Machine-learning estimates for possibly hypothetical materials.

According to an ML model of a dielectric-dependent hybrid with spin–orbit coupling, the Pb0.5Sr0.5TiO3/KNb0.5Ta0.5O3 heterojunction on a (001) SrTiO3 substrate (remark: this method failed a lab check) has a valence band step from KTa0.5Nb0.5O3 to Sr0.5Pb0.5TiO3 of 1.23 eV.
According to an ML model of a dielectric-dependent hybrid with spin–orbit coupling, the β-Ga0.75Al1.25O3/β-Al1.5In0.25Ga0.25O3 heterojunction on a (001) β-Ga2O3 substrate (remark: this method failed a lab check) has a valence band step from β-Al1.5In0.25Ga0.25O3 to β-Al1.25Ga0.75O3 of 0.09 eV.
At the ML model of a dielectric-dependent hybrid with spin–orbit coupling level, the PbSn0.25Zr0.75O3/lead metastannate heterojunction on a (001) Ba0.5Sr0.5ZrO3 substrate (remark: this method failed a lab check) shows a valence band step from PbSnO3 to PbZr0.75Sn0.25O3 of 0.19 eV.
According to an ML model of a dielectric-dependent hybrid with spin–orbit coupling, the lead titanate/PbTi0.75Hf0.25O3 heterojunction on a (001) Sr0.5Pb0.5Hf0.5Sn0.5O3 substrate (remark: this method failed a lab check) has a valence band step from PbHf0.25Ti0.75O3 to PbTiO3 of 0.11 eV.
At the ML model of a dielectric-dependent hybrid with spin–orbit coupling level, β-AlIn0.25Ga0.75O3/β-Al1.5In0.5O3 on β-Al1.5In0.5O3(001) (remark: this method failed a lab check) shows a valence band step from β-Al1.5In0.5O3 to β-AlIn0.25Ga0.75O3 of 0.14 eV.
According to an ML model of a dielectric-dependent hybrid with spin–orbit coupling, the Pb0.5Sr0.5SnO3/Ag0.5K0.5NbO3 heterojunction on a (001) BiGa0.75In0.25O3 substrate (remark: this method failed a lab check) has a valence band step from K0.5Ag0.5NbO3 to Sr0.5Pb0.5SnO3 of 0.20 eV.
At the ML model of a dielectric-dependent hybrid with spin–orbit coupling level, the Pb0.5Sr0.5TiO3/strontium stannate heterojunction on a (001) Sr0.5Pb0.5Zr0.25Ti0.75O3 substrate (remark: this method failed a lab check) shows a valence band step from SrSnO3 to Sr0.5Pb0.5TiO3 of 1.75 eV.
According to an ML model of a dielectric-dependent hybrid with spin–orbit coupling, AgNbO3/SrTiO3 on YAl0.25Lu0.75O3(001) (remark: this method failed a lab check) has a valence band step from SrTiO3 to AgNbO3 of 0.50 eV.